These calculated values have been blurred a little, so none is exact

Q: What does approximate HSE06 give for the nearest-neighbour pair of substitutional F on the C site and the P_C substitutional defect in 4H-SiC?
A: The binding energy (positive if they attract) (Fermi level at the conduction band's bottom) is 1.9 eV.

Task: estimate the approximate HSE06 result for aluminum at a hafnium site next to gallium replacing a hafnium atom in HfZrO4 [Pc] (an ordered alloy) (remark: some electrons of Al_Hf–Ga_Hf(-4) may be the host's own; Al_Hf–Ga_Hf(-4) may not be converged; some electrons of Ga_Hf(-3) may be the host's own; the host may rearrange around Ga_Hf(-3)).
Answer: defect-pair binding energy for Al_Hf(-1) + Ga_Hf(-3) → Al_Hf–Ga_Hf(-4) -0.07 eV

Task: estimate the approximate HSE06 result for N on the O site next to a Si atom occupying a Hf site in monoclinic HfO2.
Answer: binding energy for all-neutral constituents 0.31 eV

Task: estimate the approximate HSE06 result for the first-neighbour pair formed by Ga on the In sublattice and the Ga_In substitutional defect in bixbyite In2O3.
Answer: charge-neutral pair binding energy -0.27 eV